{"compound": "Zr2Zn3Fe2", "space_group": "C2/m", "method": "ML-DFT (r2SCAN)", "density ρ [g/cm3]": 7.39}
{"compound": "Ca3FeTa2O9", "space_group": "C2/m", "method": "ML-r2SCAN+U", "density ρ [g/cm3]": 6.16}